# Surrogate-model predictions

According to ML-r2SCAN+U, with HSE06's ε∞, CrP4O12 [P321] has a static k value of 8.6.

According to ML-r2SCAN+U and HSE06, MgInF5 [P-1] has a static k value of 6.16.

According to ML-r²SCAN, CdMgCuF6 [P-1] has a static k value of 6.53.

At the ML-r²SCAN level, Cs2PdC2 [P-3m1] shows a static k value of 11.0.

According to ML-r2SCAN and PBEsol+U, BaGe2B6 [R3m] has a static k value of 12.1.

At the ML-r2SCAN and HSE06 level, La2CaTiO6 [P2_1/c] shows a static k value of 35.3.

According to ML-r2SCANh, MgSiAsP [P-42c] has a static k value of 10.0.

According to ML-r²SCAN, SrV2S3O3 [P21/c] has a static k value of 18.0.

At the ML-r2SCAN and r2SCAN+rVV10 level, MgGa2S4 [R-3m] shows a static k value of 8.7.

According to ML-r²SCAN, ZrCr6O20 [P-1] has a static k value of 10.4.

According to ML-r²SCAN, Na4Ga3Ti3O12Cl [P-43n] has a static k value of 5.60.

At the ML-r2SCAN and r2SCAN+rVV10 level, ordered K3GaSb1.5As0.5 [P-1] shows a static k value of 11.2.

At the ML-r2SCANh level, ordered Hg0.5Zn0.5SiAs2 [I-4] shows a static k value of 14.4.

According to ML-r2SCAN and HSE06, Be31CrO32 [Cm] has a static k value of 7.3.

At the ML-r²SCAN level, Se2O5 (diselenium pentoxide) [Pna2_1] shows a static k value of 9.1.

At the ML-r2SCAN and r2SCAN+rVV10 level, SrBr2·6H2O [P321] shows a static k value of 6.6.

According to ML-r²SCAN, RbIO2F2 (rubidium difluoroiodate) [Pca2_1] has a static k value of 6.14.

According to ML-r²SCAN, Sr2TiNi4O8 [Fm-3m] has a static k value of 15.5.

At the ML-r²SCAN level, BaIr2Se4 [Fd-3m] shows a static k value of 13.7.

At the ML-r²SCAN level, Li2RaP2 [I4/mmm] shows a static k value of 16.4.

According to ML-r²SCAN, CoY2F8 [C2/m] has a static k value of 8.6.

At the ML-r2SCAN+rVV10 level, ScSnSbS5 [P2_1/m] shows a static k value of 25.0.

According to ML-r²SCAN, Tl2ScF5 [Cmcm] has a static k value of 16.1.

According to ML-r²SCAN, ordered CsBa0.5Sr0.5I3 [P2_1/c] has a static k value of 6.9.